Estimated by a model fitted to DFT

cubic boron nitride (100) deposited on tetragonal Zr<sub>3</sub>GeO<sub>8</sub>(001); surrogate r2SCAN+rVV10; work of separation 4.5 J/m²
cubic barium stannate (100) deposited on rhombohedral RbLuS<sub>2</sub>(0001); surrogate r2SCAN+rVV10; work of separation 0.6 J/m²
hexagonal Pt<sub>2</sub>B(10-10) deposited on orthorhombic molybdenum trioxide (100); surrogate r2SCAN+rVV10 (remark: this method failed a lab check: work of separation); work of separation 1.6 J/m²
I4/mmm TiGa3(001) on P4/nmm ZrSiSe(001); surrogate r2SCAN+rVV10; work of separation 1.4 J/m²